Estimated by a model fitted to DFT

{"formula": "tetragonal MoSi2(001) on top of rhombohedral CdCl2(0001)", "xc": "ML-r2SCAN+rVV10", "remark": "this method failed a lab check: work of separation", "work of separation [J/m²]": 0.33}
{"formula": "orthorhombic Ag2GeS3(110) on top of orthorhombic Sc2Te3(001)", "xc": "ML-r2SCAN+rVV10", "work of separation [J/m²]": 0.56}
{"formula": "cubic LaNi2(100) on top of rutile RuO2(110)", "xc": "ML-r2SCAN+rVV10", "work of separation [J/m²]": 3.81}
{"formula": "palmierite-type Sr3V2O8(0001) on top of SiO2(101) [P4_12_12]", "xc": "ML-r2SCAN+rVV10", "work of separation [J/m²]": 2.32}
{"formula": "CsCl-type TmTl(100) on top of fcc Au(111)", "xc": "ML-r2SCAN+rVV10", "work of separation [J/m²]": 3.25}
{"formula": "hexagonal Ru(10-10) on top of trigonal ThCu2P2(0001)", "xc": "ML-r2SCAN+rVV10", "remark": "this method failed a lab check: work of separation", "work of separation [J/m²]": 3.02}
{"formula": "I4/mcm Ta2Ni(110) on P6/mmm MgB2(10-11)", "xc": "ML-r2SCAN+rVV10", "work of separation [J/m²]": 4.57}
{"formula": "Fm-3m SrO(100) on I-4 ZnGa2S4(100)", "xc": "ML-r2SCAN+rVV10", "work of separation [J/m²]": 0.37}
{"formula": "RuO2(101) with a Ga(010) overlayer", "xc": "ML-r2SCAN+rVV10", "remark": "this method has passed no lab check, and failed one on pairs that react", "work of separation [J/m²]": 2.44}
{"formula": "cubic VN(100) on top of tetragonal InGaAs2(001) [zincblende (100)]", "xc": "ML-r2SCAN+rVV10", "remark": "this method failed a lab check: work of separation", "work of separation [J/m²]": 1.18}
{"formula": "cubic Ni3Ge(100) on top of hexagonal WN(10-10)", "xc": "ML-r2SCAN+rVV10", "work of separation [J/m²]": 3.46}
{"formula": "orthorhombic W2C(010) on top of tetragonal NbPd3(001)", "xc": "ML-r2SCAN+rVV10", "work of separation [J/m²]": 4.93}
{"formula": "Pm-3m YPd3(110) on Cmcm Hf3AlN(001)", "xc": "ML-r2SCAN+rVV10", "work of separation [J/m²]": 4.08}
{"formula": "fcc Cu(100) on top of cubic YP(100)", "xc": "ML-r2SCAN+rVV10", "work of separation [J/m²]": 1.92}
{"formula": "hexagonal Zn(0001) on top of rhombohedral MoB2(10-14)", "xc": "ML-r2SCAN+rVV10", "work of separation [J/m²]": 2.05}
{"formula": "rock-salt HoAs(100) on top of hexagonal Pt2Si3(10-10)", "xc": "ML-r2SCAN+rVV10", "work of separation [J/m²]": 1.54}
{"formula": "TaB(101) with an In(101) overlayer", "xc": "ML-r2SCAN+rVV10", "remark": "this method has passed no lab check, and failed one on pairs that react", "work of separation [J/m²]": 2.39}
{"formula": "rutile-type GeO2(101) with a Co(0001) overlayer", "xc": "ML-r2SCAN+rVV10", "remark": "this method failed a lab check: a work of adhesion's change between two substrates", "work of separation [J/m²]": 1.97}
{"formula": "tetragonal TiSb2(101) on top of MoSi2-type TaNi2(112)", "xc": "ML-r2SCAN+rVV10", "work of separation [J/m²]": 3.14}
{"formula": "Fd-3m Bi2Ru2O7(111) on P-6m2 GaSe(0001)", "xc": "ML-r2SCAN+rVV10", "remark": "this method failed a lab check: work of separation", "work of separation [J/m²]": 0.61}
{"formula": "tetragonal BaHI(001) on top of cubic BaZrO3(100)", "xc": "ML-r2SCAN+rVV10", "work of separation [J/m²]": 0.26}
{"formula": "trigonal ZrSe2(0001) on top of tetragonal BaO2(001)", "xc": "ML-r2SCAN+rVV10", "work of separation [J/m²]": 0.41}
{"formula": "cubic HfRu(110) on top of trigonal V6C5(0001)", "xc": "ML-r2SCAN+rVV10", "work of separation [J/m²]": 4.81}
{"formula": "orthorhombic Ag2O3(110) on top of α-Cr2O3(0001)", "xc": "ML-r2SCAN+rVV10", "work of separation [J/m²]": 1.36}